Ba4Sb2O (space group I4/mmm), (001) surface plane, from the bulk band edges by ML-r²SCAN+rVV10 → ionization energy 3.52 eV
Pd5GaAs2 (space group Immm) by ML-r2SCAN meta-GGA → ΔEf -0.37 eV per atom